Approximate values from a learned model for real and hypothetical materials (not first-principles results)

According to ML-r²SCAN+rVV10, CaPa2Se6 (C2/m) has a mean electron mass of 10.7 electron masses.
According to ML-r²SCAN+rVV10 with HSE06 band edges, the ML BiOCl/Mg(0001) interface (remark: this method failed a lab check) has an electron barrier of -0.46 eV.
According to ML-HSE06 + SOC, AlP/Al0.125Ga0.875As on GaAs(001) (remark: this method failed a lab check) has an electron barrier from the first layer into the second of 0.42 eV.
According to ML-r²SCANh, alpha-Na₂MoO₄ (remark: without LO-TO splitting) has a top optical phonon of 934 cm⁻¹.
At the ML-r²SCAN+rVV10 with HSE06 band edges level, Fddd TiSi2(001) on P-4m2 Ga2AsP(100) [zincblende (110)] (remark: this method failed a lab check) shows an electron barrier of 1.07 eV.
According to ML-r²SCAN+rVV10, the (110) surface of HgCdTe2 (Pmn21) has a surface energy of 0.27 J/m².
According to ML-DFT (r2SCAN), Zr₂TcPt₃ (Immm, orthorhombic) has a bulk modulus of 217 GPa.
According to ML-DFT (r2SCAN), TiPd₁₂In₃ (P4/mmm, tetragonal) has an energy of formation of -0.52 eV per atom.
At the ML-DFT (r2SCAN) level, Nb₄AlC₂S (P6̄m2, hexagonal) shows an energy of formation of -0.75 eV per atom.
At the ML-hybrid DFT (HSE06) level, Ag₈Hg₄FeZr₃Se₁₂S₄ (Cm, monoclinic) shows a predicted band gap of 0.00 eV.
According to ML-r²SCAN and r²SCAN+rVV10, TlGa₇B₄As₁₂ (P42₁2, tetragonal) has an electronic permittivity of 12.9.
According to ML-r²SCAN, averaged at 300 K, over all directions, Cd₃O(OH)₄ (P3̄m1, trigonal) has a mean hole mass of 2.20 mₑ.